At the ML-r2SCAN+rVV10 level, lanthanum oxytelluride (103) grown on sodium tetrafluoroaluminate (010) (remark: this method failed a lab check) shows a separation work of 0.46 J/m^2.

At the ML-DFT-r2SCAN level, the strontium copper germanide Sr2Cu3Ge in Fmmm shows a bulk elastic modulus of 54 GPa.

According to ML-DFT-r2SCAN, the crystalline MoTiC2/a-ZrO2 interface (remark: a learned potential made the glass) has an unrelaxed work of adhesion of 1.48 J/m^2.

According to ML-r2SCAN+rVV10, B4Bi2Mg7O18Sn in P21 has a hole effective mass of 4.2 m_0.

At the ML-HSE06 + spin-orbit coupling level, InGaAs (In fraction 0.875)/SiSn (Sn fraction 0.125) on GaAs(110) (remark: this method failed a lab check) shows a conduction-band edge of Si0.875Sn0.125 above that of In0.875Ga0.125As of 0.24 eV.

According to ML-DFT-r2SCAN, the palladium oxide PdO2 in C2/m has a bulk elastic modulus of 95 GPa.

At the ML-r2SCAN+rVV10 with HSE06 band edges level, YLF(112) with a titanium(0001) overlayer shows an Ec − EF at the interface of 3.20 eV.

According to ML-r2SCAN with HSE06 band edges, C replacing N (C_N) in Ca2Li4MgN6Si2 in C2/m (remark: further charges may be stable) has a trap level Et − Ev (0/-) of 1.62 eV.

At the ML-DFT-HSE06 level, intermetallic Ba6SrCa2Bi6 in R3m shows an estimated energy band gap of 1.09 eV.

According to ML-r2SCANh, BaBe8Ge15Mg10P34Ti in Imm2 has an estimated energy band gap of 1.33 eV.

At the ML-r2SCAN+D3 level, a-S0.72As0.16Si0.12 (remark: a learned potential made the glass) shows an estimated band gap excluding tail states of 2.43 eV.

According to ML-DFT-r2SCAN, a-Y0.4Al0.36La0.18Si0.06O1.53 (remark: a learned potential made the glass) has an E_form of -3.47 eV/atom.

According to ML-r2SCAN+rVV10, Ba2GeS4 in I4/mmm has an estimated energy band gap of 0.50 eV.

At the ML-DFT-r2SCAN level, Cr in Ti at 500 K shows a GB segregation free energy of -0.18 eV.

At the ML-r2SCAN+rVV10 level, tellurium(10-10) grown on Y5Si3(10-10) (remark: this method failed a lab check) shows a separation work of 2.66 J/m^2.

At the ML-r2SCAN+U level, the (100) surface of BiCrWO6 in P42nm (from the bulk band edges) shows an ionisation energy of 6.62 eV.

According to ML-DFT-HSE06, Li replacing Fe (Li_Fe) in calcium iron vanadium oxide CaFeV2O7 in P-1 (remark: further charges may be stable) has a trap level Et − Ev (0/-) of 1.05 eV.

At the ML-r2SCAN+rVV10 level, thallium antimony telluride (0001) grown on sodium tetrafluoroaluminate (010) (remark: this method failed a lab check) shows a separation work of 0.21 J/m^2.

At the ML-DFT-r2SCAN level, K3Tl(SO4)2 in P-3m1 shows an ε∞ of 2.57.

According to ML-DFT-r2SCAN, the lithium silver phosphide Li7Ag2P3 in C2/m has a G of 34.1 GPa.

According to ML-DFT-r2SCAN, the (2 1 1) surface of strontium tantalum oxide Sr2Ta2O7 in Fd-3m has an ionisation energy of 4.65 eV.

At the ML-r2SCAN+rVV10 with HSE06 band edges level, the Sc3InN(110)/calcium cyanamide (11-20) interface (remark: this method failed a lab check) shows an Ec − EF at the interface of 1.37 eV.

At the ML-r2SCAN+rVV10 level, a-Al0.51Si0.49O1.75 (remark: a learned potential made the glass) shows a ρ of 2.60 g/cm³.

According to ML-r2SCAN+rVV10 with HSE06 band edges, Hf replacing Bi (Hf_Bi) in bismuth telluride Bi2Te3 in Fddd (remark: further charges may be stable) has a trap level Et − Ev (+/0) of 0.64 eV.

At the ML-r2SCAN+rVV10 with HSE06 band edges level, CdZnTe2(100) [zincblende (110)] covered by rubidium fluoride (100) shows a valence-band edge of RbF above that of CdZnTe2 of -3.53 eV.

At the ML-DFT-r2SCAN level, AgB2Ba2NaO6 in Cm shows an estimated energy band gap of 3.05 eV.

According to ML-DFT-r2SCAN, VY5W6 in Immm has a plasma energy ħω_p of 3.25 eV.

At the ML-DFT-HSE06 level, a-Ge0.52S0.32Ga0.08Te0.08 (remark: a learned potential made the glass) shows an estimated band gap excluding tail states of 1.67 eV.

According to ML-DFT-r2SCAN, Hf12Al18IrRu7 in P-421m has a direction-averaged coefficient of linear thermal expansion (CLTE) at 300 K of 7.7 ×10⁻⁶ K⁻¹.

According to ML-DD-RSH-CAM, Be3Na6O12Sc4 in R3c has an estimated energy band gap of 7.09 eV.

According to ML-r2SCAN+rVV10, Mg2GeI6 in R3m has a formation energy of -0.90 eV/atom.

According to ML-r2SCAN+rVV10, Cl6CsCu2Sb in R-3 has a CBM effective mass of 0.90 m_0.